formula & space group & system & method & formation energy [eV] \\
\hline
Na2TlSi6N9 & P-31m & neutral N vacancy, N-rich & ML-DFT-PBEsol & 4.44 \\
Pd3AgBi & P21/m & neutral Pd vacancy, Pd-rich & ML-DFT (r2SCAN) & 0.45 \\
rubidium iridium lead hydride (RbIrPbH₆) & P3m1 & neutral Pb monovacancy, Pb-rich & ML-DFT (r2SCAN) & 1.77 \\
Y3As2PO12 & Cm & neutral Y vacancy, Y-rich & ML-DFT (r2SCAN) & 15.06 \\
beryllium uranium oxide (Be₃UO₆) & P2₁/c & neutral O monovacancy, O-rich & ML-DFT (r2SCAN) & 4.36 \\
CdBe2Te3 & P21 & neutral Te vacancy, Te-rich & ML-r²SCAN+rVV10 & 2.85 \\
FeMg₂N₄P & P2/m & neutral N monovacancy, N-rich & ML-DFT (r2SCAN) & 1.59 \\
Ba3Ti2S7 & Fmm2 & neutral Ba vacancy, Ba-rich & ML-DFT (r2SCAN) & 6.76 \\
Li7ScZr2N6 & P-31m & neutral N vacancy, N-rich & ML-DFT (r2SCAN) & 4.41 \\
CuCo & P63/mmc & neutral Co vacancy, Co-rich & ML-DFT (r2SCAN) & 1.25 \\
barium vanadium oxide (BaVO₃) & Pnma & neutral O monovacancy, O-rich & ML-r²SCAN+U & 4.81 \\
bismuth selenide (Bi₂Se) & P3̄m1 & neutral Bi monovacancy, Bi-rich & ML-DFT (r2SCAN) & 0.84 \\
tripotassium orthovanadate (K₃VO₄) & I4̄2m & neutral O monovacancy, O-rich & ML-r²SCAN+U & 5.36 \\
C6H8N2S4 & P21/c & neutral N vacancy, N-rich & ML-DFT (r2SCAN) & 1.69 \\
Ge₃Sb₄ & R3̄m & neutral Ge monovacancy, Ge-rich & ML-DFT (r2SCAN) & 0.66 \\
CdHfO₂₄Sb₆Sc₄ & C2 & neutral O monovacancy, O-rich & ML-DFT (r2SCAN) & 3.39 \\
barium zinc hydride (BaZn₂H₂) & P4/nmm & neutral H monovacancy, H-rich & ML-DFT (r2SCAN) & 0.85 \\
WO3 & P21/m & neutral O vacancy, O-rich & ML-r²SCAN+rVV10 & 3.65 \\
CuGeLa₃S₇ & P6₃ & neutral S monovacancy, S-rich & ML-r²SCAN+rVV10 & 2.09 \\
MnSc2Hf2Ge5 & C2/m & neutral Ge vacancy, Ge-rich & ML-DFT (r2SCAN) & 1.34 \\
potassium rubidium manganese telluride (K₄Rb₆Mn₅Te₁₀) & P2₁/m & neutral Te monovacancy, Te-rich & ML-r²SCAN+rVV10 & 3.59 \\
Cd₃Se₂Te & Cc & neutral Cd monovacancy, Cd-rich & ML-r²SCAN+rVV10 & 3.11 \\
chromium telluride (Cr₅Te₄) & I4/m & neutral Cr monovacancy, Cr-rich & ML-DFT (r2SCAN) & -0.05 \\
Ag₂GeS₄Zn & I4̄2m & neutral Ag monovacancy, Ag-rich & ML-DFT (r2SCAN) & 0.65 \\
Mn₂P₂S₇ & C2 & neutral S monovacancy, S-rich & ML-DFT (r2SCAN) & 1.09 \\
NaGeTaO5 & C2/c & neutral Ge vacancy, Ge-rich & ML-DFT (r2SCAN) & 9.32 \\
thallium copper thorium selenide (Tl₂Cu₂ThSe₄) & C2/m & neutral Tl monovacancy, Tl-rich & ML-r²SCAN+rVV10 & 0.94 \\
tantalum telluride (Ta₃Te₄) & R3̄m & neutral Ta monovacancy, Ta-rich & ML-DFT (r2SCAN) & 0.76 \\
indium bismuth phosphide (InBiP₂) & P4̄m2 & neutral In monovacancy, In-rich & ML-DFT (r2SCAN) & 2.92 \\
thallium copper niobium sulfide (TlCu₂NbS₄) & Ama2 & neutral Tl monovacancy, Tl-rich & ML-DFT (r2SCAN) & 1.65 \\
NaCuSi3S7 & P31 & neutral S vacancy, S-rich & ML-DFT (r2SCAN) & 2.07 \\
intermetallic TcAu₂Tl₅ & P1̄ & neutral Au monovacancy, Au-rich & ML-DFT (r2SCAN) & 0.59 \\